Machine-learning estimates, not calculations

| Crystal | Symmetry | System | Method | Result |
|---|---|---|---|---|
| monoclinic hafnium(IV) oxide | - | silicon-sodium pair (Si_Hf–Na_i) | ML-predicted HSE06 | association energy (Fermi energy at the conduction band edge, energy released on pairing) 1 eV |
| monoclinic gallium sesquioxide | - | carbon-germanium pair (C_O–Ge_Ga) | surrogate HSE06 | association energy (Fermi energy at mid-gap, energy released on pairing) -0.49 eV |
| wurtzite GaN | P63mc | Ge on Ga's site next to interstitial Ga | ML-HSE06 | association energy ((Ge_Ga-Ga_i)^{×} from Ge_Ga^{•} + Ga_i^{•} + 2 e⁻, energy released on pairing) 0.37 eV |
| corundum (aluminum(III) oxide) | - | aluminum divacancy (V_Al–V_Al) | estimated HSE06 | association energy (Fermi energy at mid-gap, energy released on pairing) -2.18 eV |
| 3C-carborundum | F-43m | magnesium-sodium pair (Mg_C–Na_C) | ML-estimated HSE06 | association energy ((Mg_C-Na_C)′′ from Mg_C′ + Na_C′, energy released on pairing) 1.42 eV |
| h-boron nitride | P63/mmc | yttrium-fluorine pair (Y_B–F_i) | surrogate HSE06 | association energy (Fermi energy at mid-gap, energy released on pairing) 1.52 eV |